Estimates, from a fitted model

# ML-estimated resistivity [μΩ cm]; ML-estimated formation enthalpy [eV/atom]; ML-estimated characteristic Debye temperature [K]; ML-estimated average atomic volume [Å³]; ML-estimated shear modulus [GPa]
Mn₃NC: 162, -0.28, 550, 9.9, 113
La₀.₃₃Eu₀.₆₇FeAs₂: 512, -0.86, 270, 21, 43.2
W₀.₂Mo₀.₈C₁.₀₀₇: 19.2, -0.22, 750, 10.3, 261
YNi₁₀W₂: 49.0, -0.18, 390, 12.6, 88
ZnSnAs: 57, -0.13, 240, 24, 28.6
NbTiB₂: 20.0, -0.94, 820, 10.9, 202
TiGeAl: 46.3, -0.50, 480, 16.1, 74
Ti₂Al₀.₉₂Co₀.₀₈C (P6₃/mmc, hexagonal): 30.2, -0.75, 710, 13.7, 114
ScAg13: 7.5, -0.06, 220, 17.3, 31.4
BaNdAl₄As₂: 75, -0.79, 320, 23, 38.7
CNi₂V₂: 68, -0.32, 490, 10.9, 94
Y0.4Yb0.6: 47.4, -0.04, 140, 39, 12.1
KFe₂Ge₂: 227, -0.12, 270, 19.7, 26.7
Sr₃Sn₁₃Pt₄: 52, -0.58, 200, 25, 24.2
WSi₁.₈₅₄Ge₀.₂₀₆: 20.7, -0.29, 610, 13.7, 190
Y3.95Gd0.05C7: 62, -0.34, 450, 14.0, 57
Ho₀.₂Nd₀.₈Sb (Fm3̄m, cubic): 48.0, -1.30, 230, 31, 36.5
Ba₆Li₃Al₃Fe₄Si₈: 242, -0.42, 300, 22, 31.9
Nb₂AgS₄: 284, -1.01, 250, 19.3, 30.8
Er₃SiO: 118, -1.66, 310, 19.7, 60
CoFe₂Se₄: 494, -0.38, 250, 17.4, 26.8
Zr₅As₃: 341, -1.15, 310, 19.6, 65
Mn₂Mg₅: 43.1, 0.04, 400, 19.3, 31.9
Cs(IrO₃)₂: 359, -1.01, 280, 14.9, 52